# Properties predicted by machine learning

compound	space group	method	r2SCAN Eg w/o SOC [eV]
CH6N5NaO3	C2/c	ML-r2SCAN	3.96